Rough figures, taken from calculations and perturbed at random.

In the case of an oxygen–aluminum defect pair (Oᵢ–Al_Ge) in Ge, the binding energy of the complex (positive if bound) for neutral defects from approximate DFT-HSE06 is about 0.78 eV.
The short answer is that the approximate DFT-r2SCAN barrier to migration along the (0 0 1) plane for migration of the arsenic interstitial in bulk 2H-MoS₂ (charge state +1, unpaired electrons: 2) (remark: r2SCAN's barrier changed by -0.21 eV from the smaller supercell to the larger, so it may not be converged in the cell's size; If the spin changes on the way, to 0 unpaired electrons, the barrier in r2SCAN could be as low as 0.26 eV; If the spin changes on the way, to 0 unpaired electrons, the barrier in HSE06 could be as low as 0.18 eV) is about 0.61 eV.
In this work, the conduction band offset of GaAs with respect to Ge for the interface of GaAs on Ge(001) at the approximate DFT-r2SCAN level is -0.1 eV.
The predicted binding energy of the complex (positive if bound) for neutral defects for an iron–calcium defect pair (FeGa–CaGa) in beta-Ga₂O₃ (C2/m), using approximate DFT-HSE06, is about 0.96 eV.
[approximate HSE06 (Ansatz, on a learned potential's structure, coarse mesh)] The E_seg per defect for a Σ5(210) grain boundary in Cu with C in hole 1, in a 2-fold cell is -0.55 eV.
